ML-r2SCAN gives the Ba2LuCuO4(112) surface (P4/mmm) (from the bulk band edges) an ionization energy of 3.73 eV.